# Estimates from a network trained on simulations for materials that may not exist

ML-r²SCAN+rVV10 shifted to the HSE06 gap run on N4TbTiV [P-1] finished: onset of direct absorption at 10 per μm = 3.02 eV